Output of a DFT surrogate for real and hypothetical materials (not simulated directly).

Y₅Cu₂Bi intermetallic (No. 139) by ML-r2SCAN -> maximum local spin magnetic moment μ_spin within a sphere 0.12 μB
La₂Zn₂Cu intermetallic (No. 71) by ML-r2SCAN -> maximum local spin magnetic moment μ_spin within a sphere 0.10 μB
GdTi₄Ag₂Hg₂Pt₆ (No. 25) by ML-r2SCAN -> maximum local spin magnetic moment μ_spin within a sphere 7.03 μB
Pu2O2Mo (P21/c) by ML-r2SCAN -> maximum local spin magnetic moment μ_spin within a sphere 4.67 μB
AlFe₂O₆ (aluminum iron oxide) (No. 4) by ML-r2SCAN -> maximum local spin magnetic moment μ_spin within a sphere 3.36 μB
CrTaTe₅ (chromium tantalum telluride) (No. 63) by ML-r2SCAN+rVV10 -> maximum local spin magnetic moment μ_spin within a sphere 3.05 μB
IrAu₄Sn intermetallic (No. 12) by ML-r2SCAN -> maximum local spin magnetic moment μ_spin within a sphere 0.43 μB
CeCl3F (C2/m) by ML-r2SCAN -> maximum local spin magnetic moment μ_spin within a sphere 0.71 μB
Sc₂VAlN (scandium vanadium aluminum nitride) (No. 123) by ML-r2SCAN -> maximum local spin magnetic moment μ_spin within a sphere 1.49 μB
Na₂Cr₂ZrS₆ (sodium chromium zirconium sulfide) (No. 12) by ML-r2SCAN -> maximum local spin magnetic moment μ_spin within a sphere 2.77 μB
Mn₂Ru(CMg)₆ (No. 162) by ML-r2SCAN -> maximum local spin magnetic moment μ_spin within a sphere 1.99 μB
HfSc₂SbAsIrS₇ (No. 146) by ML-r2SCAN -> maximum local spin magnetic moment μ_spin within a sphere 0.35 μB